# Properties predicted by machine learning (not simulated directly)

[ML-GGA-PBEsol] Sc3TmB8 (space group Pma2): ρ(300 K) = 12.4 μΩ·cm
[ML-HSE] ordered LuSb2Br0.25Cl0.75O4 (space group P4/mmm): predicted energy band gap = 2.20 eV
[ML-r2SCAN+rVV10] amorphous Ti29.5Nb7.4O34.7N28.4 (remark: a learned potential made the glass): per-atom formation energy = -2.32 eV per atom
[ML-HSE06 on a learned potential's paths] Sc4AsTe2S (space group P2/m), S migration by the interstitial mechanism, path: the easiest: migration barrier = 0.95 eV
[ML-r2SCAN+rVV10] amorphous Al-Ti-Hf-O (cation ratio Al:Ti:Hf = 41:41:18) (remark: a learned potential made the glass): per-atom formation energy = -3.35 eV per atom
[ML-r2SCAN with HSE06 band edges] SrZnC2O6 (space group R-3c), Zn_Sr defect (remark: further charges may be stable): charge-state transition level (0/+) referenced to the VBM = 1.04 eV
[ML-HSE06 with spin–orbit coupling] Si/ZnSe0.625Te0.375 on Ge(001) (remark: this method failed a lab check): CBO (ZnSe0.625Te0.375 relative to Si) = 0.82 eV
[ML-r²SCAN] Ru2ZrAl3 (space group P4/mmm): B0 = 161 GPa